Values estimated by a neural network for known or invented materials (not simulated directly).

Q: What does ML-r2SCAN+U give for the (001) surface of SbVO4 [C2/m]?
A: The half the trace of the surface stress tensor (tensile positive) is 2.63 N/m.

Q: What does ML-DFT-r2SCAN give for Fe2Ge2Ti (101) [I4/mmm]?
A: The half the trace of the surface stress tensor (tensile positive) is 0.44 N/m.

Q: What does ML-DFT-r2SCAN give for Ag4B2CoSi (101) [I4/mcm]?
A: The half the trace of the surface stress tensor (tensile positive) is 0.99 N/m.

Q: What does ML-r2SCAN+rVV10 give for the (011) surface of C5F6O6U [P21/c]?
A: The half the trace of the surface stress tensor (tensile positive) is 0.06 N/m.

Task: estimate the ML-r2SCAN+rVV10 result for Bi5La3Nb (10-12) [P63/mcm].
Answer: half the trace of the surface stress tensor (tensile positive) 0.63 N/m

Q: What does ML-r2SCAN+U give for CaCo2O8P2 (21-31) [R-3]?
A: The half the trace of the surface stress tensor (tensile positive) is 0.79 N/m.

Q: What does ML-DFT-r2SCAN give for Cu2O7Ta2 (001) [C2/c]?
A: The half the trace of the surface stress tensor (tensile positive) is 0.52 N/m.

Q: What does ML-r2SCAN+rVV10 give for P3SSc8Se4 (0001) [R-3m]?
A: The half the trace of the surface stress tensor (tensile positive) is 0.73 N/m.

Task: estimate the ML-r2SCAN+U result for magnesium tetraborate (110) [Cmcm].
Answer: half the trace of the surface stress tensor (tensile positive) 0.76 N/m

Q: What does ML-DFT-r2SCAN give for Cr4O7Pt (010) [C2/m]?
A: The half the trace of the surface stress tensor (tensile positive) is 0.42 N/m.

Q: What does ML-r2SCAN+rVV10 give for SbTeU (101) [P4/nmm]?
A: The half the trace of the surface stress tensor (tensile positive) is 1.15 N/m.

Q: What does ML-DFT-r2SCAN give for CdMg6O7 (10-11) [R-3m]?
A: The half the trace of the surface stress tensor (tensile positive) is 0.79 N/m.

Q: What does ML-DFT-r2SCAN give for bismuth phosphate (100) [I41/amd]?
A: The half the trace of the surface stress tensor (tensile positive) is 1.29 N/m.

Q: What does ML-DFT-r2SCAN give for Pb3Sc (110) [Pm-3m]?
A: The half the trace of the surface stress tensor (tensile positive) is 1.37 N/m.

Q: What does ML-DFT-r2SCAN give for Pd2Si2Yb (112) [Immm]?
A: The half the trace of the surface stress tensor (tensile positive) is 0.91 N/m.

Q: What does ML-DFT-r2SCAN give for Ca2GaO6Sb (110) [Fm-3m]?
A: The half the trace of the surface stress tensor (tensile positive) is 0.99 N/m.

Q: What does ML-DFT-r2SCAN give for As2Au2Ni (001) [P2/m]?
A: The half the trace of the surface stress tensor (tensile positive) is 0.92 N/m.

Task: estimate the ML-DFT-r2SCAN result for the (110) surface of LiZnAs [F-43m].
Answer: half the trace of the surface stress tensor (tensile positive) 0.39 N/m

Q: What does ML-DFT-r2SCAN give for La6MoO12 (0001) [R-3]?
A: The half the trace of the surface stress tensor (tensile positive) is 1.16 N/m.

Q: What does ML-DFT-r2SCAN give for S6SiTeZn (010) [C2/c]?
A: The half the trace of the surface stress tensor (tensile positive) is 0.01 N/m.

Task: estimate the ML-r2SCAN+rVV10 result for cobalt(II) selenide (11-20) [P63mc].
Answer: half the trace of the surface stress tensor (tensile positive) 0.22 N/m

Q: What does ML-DFT-r2SCAN give for the (110) surface of LiRh [P4/mmm]?
A: The half the trace of the surface stress tensor (tensile positive) is 1.11 N/m.

Task: estimate the ML-DFT-r2SCAN result for BaMn2 (100) [Fd-3m].
Answer: half the trace of the surface stress tensor (tensile positive) 0.44 N/m

Task: estimate the ML-DFT-r2SCAN result for cobalt tetraphosphide (0001) [R-3m].
Answer: half the trace of the surface stress tensor (tensile positive) 1.50 N/m